Estimated by a model fitted to DFT

Formula, Symmetry, System, Functional, Migration barrier [eV]
cubic Y2O3, "Ia-3, cubic", "oxygen-vacancy-assisted migration of oxygen-site chlorine, bixbyite, +3 charge state", ML-r²SCAN, 1.77
orthorhombic HfO2, "Pca21, orthorhombic", "oxygen-vacancy-assisted migration of oxygen-site carbon, polar orthorhombic, +2 charge state", estimated HSE06, 1.52
orthorhombic YF3, "Pnma, orthorhombic", "nitrogen interstitial migration, orthorhombic, +3 charge state", ML-predicted r²SCAN, 1.01
cubic InP, "F-43m, cubic", "gold interstitial migration, zinc-blende, +1 charge state", surrogate HSE06, 0.6
trigonal SiO2, "P3221, trigonal", "boron interstitial migration, α-quartz, +1 charge state", ML-r²SCAN, 1.47
BAs, F-43m, "Ba migration by the vacancy mechanism, zinc-blende, on B's site, paired with a vacancy of B, charge -4", ML-estimated r²SCAN, 3.91
cubic SiC, "F-43m, cubic", "silicon-vacancy-assisted migration of silicon-site chromium, 3C, +3 charge state", ML-HSE06, 6.12
orthorhombic TiSi2, "Fddd, orthorhombic", "silicon-vacancy-assisted migration of silicon-site bismuth, C54", ML-predicted r²SCAN, 1.44
AlAs, F-43m, "Ta migration by the interstitial mechanism, zinc-blende, charge 0", estimated r²SCAN, 1.9
cubic GaSb, "F-43m, cubic", "gallium-vacancy-assisted migration of gallium-site silver, zinc-blende, +1 charge state", ML-estimated HSE06, 1.47
cubic ZnSe, "F-43m, cubic", "gold interstitial migration, zinc-blende, -1 charge state", ML-estimated r²SCAN, 0.85
rhombohedral LaAlO3, "R-3c, rhombohedral", "silicon interstitial migration, rhombohedral, neutral", ML-estimated r²SCAN, 1.43